Surrogate-model predictions

According to surrogate r2SCAN+rVV10, Fm-3m VN(100) on Pnma Nb2C(100) has a work of separation of 2.86 J/m².

According to surrogate r2SCAN+rVV10, R-3 MgPdF6(0001) on R-3c InF3(0001) has a work of separation of 0.82 J/m².

At the surrogate r2SCAN+rVV10 level, I41/a CaWO4(112) on R-3m SrZrN2(10-14) shows a work of separation of 0.93 J/m².

At the surrogate r2SCAN+rVV10 level, CaMg2Sb2(10-11) on MgO(100) shows a work of separation of 0.51 J/m².

According to surrogate r2SCAN+rVV10, NbPd3(101) on Cu2SiS3(010) (remark: this method failed a lab check: work of separation) has a work of separation of 2.55 J/m².

According to surrogate r2SCAN+rVV10, LuS(100) on Ir(111) has a work of separation of 3.33 J/m².

At the surrogate r2SCAN+rVV10 level, CdSnP2(100) on MgO(100) shows a work of separation of 0.29 J/m².

At the surrogate r2SCAN+rVV10 level, P-3m1 BaMg2P2(0001) on P-3m1 Ge2Sb2Te5(0001) shows a work of separation of 0.56 J/m².

At the surrogate r2SCAN+rVV10 level, Ca(111) in contact with B-terminated ZrB2(0001) (remark: this method has passed no lab check, and failed one on pairs that react) shows a work of separation of 3.89 J/m².

According to surrogate r2SCAN+rVV10, CoGa(110) on NiB(111) has a work of separation of 3.55 J/m².

At the surrogate r2SCAN+rVV10 level, NiAl(110) in contact with HfGeO4(112) (remark: this method failed a lab check: a work of adhesion's change between two substrates) shows a work of separation of 1.66 J/m².

At the surrogate r2SCAN+rVV10 level, YN(100) on Ca3PN(100) shows a work of separation of 0.96 J/m².

According to surrogate r2SCAN+rVV10, LaRh(001) on LaLuO3(001) (remark: this method failed a lab check: work of separation) has a work of separation of 1.59 J/m².

According to surrogate r2SCAN+rVV10, Ni3Ge(110) on LiPd(10-11) has a work of separation of 3.24 J/m².

At the surrogate r2SCAN+rVV10 level, CoGe(001) on PdCoO2(0001) shows a work of separation of 4.27 J/m².

At the surrogate r2SCAN+rVV10 level, cubic C(100) on cubic GeTe(110) shows a work of separation of 2.35 J/m².

At the surrogate r2SCAN+rVV10 level, Ti2InN(0001) on Pd(111) shows a work of separation of 5.68 J/m².

According to surrogate r2SCAN+rVV10, BaTiF6(01-12) on K2Se3(010) has a work of separation of 0.52 J/m².

According to surrogate r2SCAN+rVV10, LaN(100) on ε-GaSe(0001) has a work of separation of 0.48 J/m².

According to surrogate r2SCAN+rVV10, MoGe2(101) on AlInN2(010) [wurtzite (10-10)] (remark: this method failed a lab check: work of separation) has a work of separation of 2.81 J/m².

According to surrogate r2SCAN+rVV10, AgLaOS(001) on RbCaF3(100) has a work of separation of 0.65 J/m².

At the surrogate r2SCAN+rVV10 level, PdGa(111) on Ni(110) shows a work of separation of 3.69 J/m².

At the surrogate r2SCAN+rVV10 level, Bi(01-12) on Au(100) shows a work of separation of 1.6 J/m².

According to surrogate r2SCAN+rVV10, Nb2B3(010) on YVO4(100) (remark: this method failed a lab check: work of separation) has a work of separation of 1.68 J/m².